Estimates, from a fitted model

Each compound, then its ML-estimated thermal conductivity [W/(m K)]
Cu3NbS2.9Se1.1 2.95
MgAgBi 12.7
Al<sub>1.88</sub>Fe<sub>0.12</sub>Si<sub>2</sub>H<sub>4</sub>O<sub>9</sub> 5.3
V<sub>0.0602</sub>Ca<sub>0.9438</sub>Mg<sub>0.982</sub>Fe<sub>0.011</sub>Mn<sub>0.003</sub>C<sub>2</sub>O<sub>6</sub> 5.8
K3SnS3 1.00
O<sub>12</sub>Tb 1.50
BeGeP<sub>2</sub> 56
Er2Hf2Ge2O11 3.34
MgPdP 13.6
K<sub>0.85</sub>Cs<sub>0.15</sub>BiO<sub>2</sub> 1.22
Cs<sub>2</sub>CuCl<sub>2.51</sub>Br<sub>1.49</sub> 0.70
CoBiSCl2 0.97
La<sub>3</sub>ZnCd<sub>10</sub>Sn<sub>2</sub>As<sub>13</sub> 1.15
H<sub>0.51</sub>K<sub>0.49</sub>AsO<sub>3</sub> 2.39
In1.65Cu0.14Se2.86 1.57
CaKAs 2.29